Cu6CdZn5(0001) (P-3m1, #164) was studied in ML-RPBE, where its adsorption energy of OH by RPBE equals 0.15 eV.